All values below are estimates from a machine-learned model of what the named method would give, not calculations or measurements. Some random noise has been added.

The value we adopt for the ML-predicted r2SCAN energy of segregation (dopant at the optimal interface site minus dopant in the semiconductor) of interstitial H sitting between the NiSi (MnP type) film and the Ge(110) surface (remark: an idealized interface) is -0.8 eV.
The segregation energy obtained with ML-predicted r2SCAN for one Ni atom in an interstitial position at the Si(001) face beneath a layer of amorphous TiO2 (remark: an idealized interface; a learned potential made the glass) is about -0.2 eV.
The interface segregation energy (lowest-energy interface site minus semiconductor bulk site) that ML-predicted r2SCAN assigns to the Mn_i defect in the interfacial region of Os/Si(001) (remark: an idealized interface) is about -1.8 eV.
The short answer is that the ML-predicted r2SCAN dopant segregation energy for an interface between AuCu3 and Si(001) containing one Pt atom in an interstitial position (remark: an idealized interface) is -0.80 eV.
For a system consisting of the Cu_i defect placed at the Ti3Sb-on-Si(001) interface (remark: an idealized interface), the ML-predicted r2SCAN interfacial segregation energy is -1.62 eV.
With exchange and correlation described by ML-predicted r2SCAN, the interfacial segregation energy for the VPt/SiGe(110) heterointerface hosting substitutional Sn (remark: an idealized interface) is -0.6 eV.
The ML-predicted r2SCAN number for the segregation energy (energy change on moving the dopant from inside the semiconductor to its most stable interface site) of C at an interstitial site at the plane of contact between PdGa and Si(110) (remark: an idealized interface) is -2.2 eV.
